Machine-learning estimates.

Task: estimate the ML-r2SCAN result for Co₀.₅₃Ti₀.₂₁B₀.₁₆Si₀.₁ glass (remark: a learned potential made the glass).
Answer: mass density (ρ) 6.96 g/cm³

Q: What does ML-r²SCAN+U give for triclinic BaMoB₂O₆ (space group P1̄)?
A: The heat of formation is -2.67 eV/atom.

Q: What does ML-r2SCAN give for monoclinic Ga₇B₃ (space group C2/m)?
A: The bulk elastic modulus is 73 GPa.

Task: estimate the ML-r2SCAN result for monoclinic Mg₂Hf₅(203̄) surface (space group C2/m).
Answer: surface energy σ 1.56 J m-2

Q: What does ML-r2SCAN give for cubic SnRhLa (space group Fm3̄m)?
A: The plasma frequency ωp is 3.41 eV.

Task: estimate the ML-r²SCAN+rVV10 result for monoclinic GdAgNa₂Br₆ (space group C2).
Answer: conduction-band effective mass 25.2 m0

Task: estimate the ML-r²SCAN0 result for rhombohedral MgSi₃S₂ (space group R3̄m).
Answer: εs 9.7

Task: estimate the ML-HSE06 result for rhombohedral CeTlSe₂(0001) surface (space group R3̄m) (from the bulk band edges).
Answer: ionization potential 4.09 eV